Machine-learning estimates, not calculations

At the estimated r2SCAN+rVV10 level, GaS(0001)/LaCuO2(11-20) shows an ideal work of separation of 0.34 J/m^2.